TlY5Te4 in I4/m by ML-r²SCAN+rVV10 -> formation energy per atom -1.40 eV/atom
P2SO7 in Pmn21, (110) surface, from the bulk band edges by ML-r²SCAN+rVV10 -> ionisation energy 9.64 eV